These calculated values have been blurred a little, so none is exact.

In approximate HSE06, the (3+/+) transition level above the valence band associated with a fluorine–vacancy defect pair (F<sub>O</sub>–Vac<sub>O</sub>) in beta-gallium oxide (C2/m, monoclinic) is 2.27 eV.
Our approximate r2SCAN estimate of the minimum energy found with respect to the nearest pair for charge -2 and defect–defect distance 3.97 Å for a beryllium–carbon defect pair (Be<sub>B</sub>–C<sub>As</sub>) in cubic boron arsenide (F-43m, cubic) is about 0.49 eV.
The approximate r2SCAN data give the ΔE<sub>m</sub> for 3D migration for Ni migration by the interstitial mechanism in Al2O3 (R-3c, corundum, charge +2, unpaired electrons: 2) (remark: By the program's test, r2SCAN's top is a crossing of two electronic states, and not a smooth saddle) as 3.38 eV.
Property: φ<sub>Bn</sub>; system: a RhAs/c-BN(001) stack (remark: this method failed its lab check); approximate r²SCAN with HSE06 band edges value: 2.9 eV.
With the approximate dielectric-dependent hybrid+SOC functional, the band offset VBM(BaZr<sub>0.5</sub>Sn<sub>0.5</sub>O<sub>3</sub>) − VBM(Sr<sub>0.5</sub>Pb<sub>0.5</sub>SnO<sub>3</sub>) for the BaZr<sub>x</sub>Sn<sub>1−x</sub>O<sub>3</sub> (x = 0.5)/Sr<sub>x</sub>Pb<sub>1−x</sub>SnO<sub>3</sub> (x = 0.5) heterojunction on BaSnO<sub>3</sub>(001) works out to -0.9 eV.
For reference, the approximate r2SCAN energy barrier for migration along [0 0 1] for O<sub>i</sub> migration in ruthenium (Ru) is about 1.13 eV.
